Approximate values from a learned model (not calculations).

Calculations on Ra2Zr3V2SiO14 (#44) with ML-r²SCAN+U shifted to the HSE06 gap yield a RI (long-wavelength limit) of 2.0. With ML-r²SCAN shifted to the HSE06 gap, we obtain for Ba2CaCu3F12 (#115) a RI (long-wavelength limit) of 1.50. With ML-r²SCAN shifted to the HSE06 gap, we obtain for AgBi(MoO4)2 (R-3) a RI (long-wavelength limit) of 2.2. Calculations on CsBaCrO4 (#11) with ML-r²SCAN+U shifted to the HSE06 gap yield a RI (long-wavelength limit) of 1.8. Calculations on PdZr2S4 (#8) with ML-r²SCAN shifted to the HSE06 gap yield a RI (long-wavelength limit) of 3.4. With ML-r²SCAN+U shifted to the HSE06 gap, we obtain for CrHfVO6 (#102) a RI (long-wavelength limit) of 2.6. With ML-r²SCAN+U shifted to the HSE06 gap, we obtain for Cd2Mn2SnO8 (#166) a RI (long-wavelength limit) of 2.2. Calculations on rubidium periodate (#88) with ML-r²SCAN shifted to the HSE06 gap yield a RI (long-wavelength limit) of 1.7. Calculations on Tl2GeF4 (C2/m) with ML-r²SCAN shifted to the HSE06 gap yield a RI (long-wavelength limit) of 2.0. Calculations on Sr2BNbO6 (#12) with ML-r²SCAN shifted to the HSE06 gap yield a RI (long-wavelength limit) of 2.0. With ML-r²SCAN shifted to the HSE06 gap, we obtain for BaLaZnRuO6 (#1) a RI (long-wavelength limit) of 2.3. Calculations on Sc6Si3Ni3TeO20 (Pm) with ML-r²SCAN+U shifted to the HSE06 gap yield a RI (long-wavelength limit) of 2.0. Calculations on K3Sc(IO3)6 (#2) with ML-r²SCAN shifted to the HSE06 gap yield a RI (long-wavelength limit) of 1.9. With ML-r²SCAN shifted to the HSE06 gap, we obtain for Hf7TiS4N8 (#19) a RI (long-wavelength limit) of 2.9. Calculations on BaBiS(AlS3) (#62) with ML-r²SCAN shifted to the HSE06 gap yield a RI (long-wavelength limit) of 2.5. Calculations on NaAcBe2H8 (#147) with ML-r²SCAN shifted to the HSE06 gap yield a RI (long-wavelength limit) of 1.8.